Surrogate-model predictions

formula & theory & remark & work of separation per unit area [J m-2] \\
\hline
film of PtSi(101) on LiI(111) & surrogate r2SCAN+rVV10 & this method failed a lab check: work of separation & 0.55 \\